# Surrogate-model predictions for real and hypothetical materials (not simulated directly)

IrNi in contact with amorphous hafnium silicate; ML-r2SCAN meta-GGA (remark: a learned potential made the glass); unrelaxed Wad 1.1 J/m^2
tantalum nitride (100)/WSSe monolayer (S side down) contact; ML-r2SCAN+rVV10; work per unit area to rigidly separate the interface 1.5 J/m^2